Estimated by a model fitted to DFT

rutile germania [P42/mnm, no. 136], (H_i–C_O) defect complex by ML-predicted HSE06 -> binding energy E_b for (C_O–H_i)^+ formed from C_O^0 + H_i^+ (positive means attraction) 0.71 eV
monoclinic HfO2 [P21/c], Al on Hf's site next to Sr on Hf's site by ML-estimated HSE06 -> binding energy E_b for n-type limit, E_F = E_c (positive means attraction) 0.22 eV
rock-salt magnesia, (N_i–B_Mg) defect complex by ML-HSE06 (remark: shallow levels aren't counted) -> charge-state transition level (-/2-) referenced to the VBM 6.19 eV
zinc-blende CdTe [F-43m], In on Cd's site next to S on Te's site by surrogate HSE06 -> binding energy E_b for (In_Cd–S_Te)^+ formed from In_Cd^+ + S_Te^0 (positive means attraction) 0.08 eV
low quartz (silicon dioxide), (V_O–Sb_Si) defect complex by surrogate HSE06 -> binding energy E_b for (Sb_Si–V_O)^2+ formed from Sb_Si^+ + V_O^+ (positive means attraction) 1.43 eV
β-silicon nitride, (Y_Si–Ti_Si) defect complex by estimated HSE06 -> binding energy E_b for (Ti_Si–Y_Si)^- formed from Ti_Si^0 + Y_Si^- (positive means attraction) 0.14 eV
rhombohedral LaAlO3 [R-3c], Ba on La's site next to Ga on Al's site by estimated HSE06 -> binding energy E_b for p-type limit, E_F = E_v (positive means attraction) -0.01 eV
alpha-germanium, (N_i–S_Ge) defect complex by ML-predicted HSE06 -> binding energy E_b for (S_Ge–N_i)^0 formed from S_Ge^0 + N_i^0 (positive means attraction) 1.42 eV
ordered Hf0.5Zr0.5O2 [Pc, no. 7], (Sr_Hf–Re_Hf) defect complex, ordered alloy by ML-HSE06 (remark: shallow levels aren't counted) -> charge-state transition level (3-/4-) referenced to the VBM 5.13 eV
bixbyite yttria [Ia-3, no. 206], B_i diffusion, singly negative by ML-predicted r2SCAN -> migration barrier 1.96 eV
beta-Ga2O3 [C2/m], Ti on Ga's site next to interstitial Cl by estimated HSE06 -> binding energy E_b for (Ti_Ga–Cl_i)^2+ formed from Ti_Ga^+ + Cl_i^+ (positive means attraction) -0.21 eV
corundum (aluminum oxide), (In_Al–C_O) defect complex by ML-predicted HSE06 -> binding energy E_b for neutral defects (positive means attraction) 0.4 eV